The following values are all machine-learning estimates of the named functional's results, rather than calculations or measurements. Some random noise has been added.

Q: What is the ML-predicted HSE06 association energy (neutral defects, positive if bound) for a Pd(C)-In(C) pair in diamond (C)? A: 1.0 eV.
The predicted binding energy of the complex for neutral pair from neutral constituents (isolated defects minus complex) for a complex of interstitial vanadium and Sr replacing Al in corundum (aluminum oxide), using ML-predicted HSE06, is about 6.83 eV.
With exchange and correlation described by ML-predicted HSE06, the Eb (positive = bound) for neutral pair from neutral constituents for S on O's site next to interstitial Ni in HfSiO4 (I41/amd) is 0.9 eV.
Modelling an Ag atom occupying a Zr lattice site neighboring a F atom occupying an O lattice site in ZrSiO4 (I4_1/amd) with ML-predicted HSE06, one finds that the E_bind (neutral defects, positive if bound) is 5.4 eV.
For the binding energy (positive if bound) for neutral pair from neutral constituents of interstitial Co next to interstitial S in tetragonal SrTiO3 (I4/mcm), ML-predicted HSE06 yields about 2.50 eV.
Based on ML-predicted HSE06, the Eb (isolated defects minus complex) for neutral defects for Cr at an interstitial site neighboring a substitutional Te impurity at the As site in zinc blende BAs is estimated at about 0.4 eV.
For reference, the ML-predicted HSE06 binding energy (positive if they attract) (between neutral defects) for As on O's site next to interstitial Ru in wurtzite BeO (P63mc) is 5.5 eV.
Evaluating the E_bind (> 0 is attractive) for neutral pair from neutral constituents for Se on C's site next to interstitial vanadium in C (Fd-3m) with ML-predicted HSE06 gives 2.1 eV.
In this work, the binding energy (positive if they attract) (between neutral defects) for a Fe interstitial next to C replacing Zn in wurtzite ZnO at the ML-predicted HSE06 level is about 3.1 eV.
The ML-predicted HSE06 functional places the binding energy (positive if they attract) (between neutral defects) for interstitial Au next to interstitial Cr in hexagonal La2O3 (P-3m1) at 3.7 eV.
Modelling a Si–Cu defect pair (Si_{S}–Cu_{Mo}) in 2H-MoS2 with ML-predicted HSE06, one finds that the pairing energy for neutral defects (isolated defects minus complex) is 0.99 eV.
The ML-predicted HSE06 number for the defect binding energy (pair and separate parts all uncharged, positive means bound) of the 1NN complex of an adsorbed oxygen atom with bismuth on the Se sublattice in ML WSe<sub>2</sub> is -0.37 eV.
